| compound | theory | remark | work of separation [J/m²] |
|---|---|---|---|
| Fm-3m TiC(100) on R-3m RbLuSe2(10-14) | ML-r2SCAN+rVV10 | this method failed a lab check | 0.66 |
| Fm-3m CaO(100) with a Pm-3m LaZn(110) overlayer | ML-r2SCAN+rVV10 | this method failed a lab check | 0.83 |